crystal & theory & remark & ideal work of separation [J/m2] \\
\hline
bilayer of ZrTiS4 & ML-r2SCAN+rVV10 & this method failed a lab check & 0.30 \\
bilayer HfTiS4 & ML-r2SCAN+rVV10 & this method failed a lab check & 0.29 \\
bilayer TaRhSe4 & ML-r2SCAN+rVV10 & this method failed a lab check & 0.34 \\
bilayer of ScCl3 & ML-r2SCAN+rVV10 & this method failed a lab check & 0.16 \\
bilayer of HfTeSe & ML-r2SCAN+rVV10 & this method failed a lab check & 0.29 \\
bilayer of GaMnSe & ML-r2SCAN+rVV10 & this method failed a lab check & 0.35 \\
bilayer of Zn2In2Se5 & ML-r2SCAN+rVV10 & this method failed a lab check & 0.38 \\
bilayer of Nb3SeBr7 & ML-r2SCAN+rVV10 & this method failed a lab check & 0.25 \\
bilayer of AsGeS & ML-r2SCAN+rVV10 & this method failed a lab check & 0.27 \\
bilayer of Ta2AgS4 & ML-r2SCAN+rVV10 & this method failed a lab check & 0.40 \\
bilayer of Ta2CrS6 & ML-r2SCAN+rVV10 & this method failed a lab check & 0.33 \\
bilayer Sr2CoO2Br2 & ML-r2SCAN+rVV10 & this method failed a lab check & 0.33 \\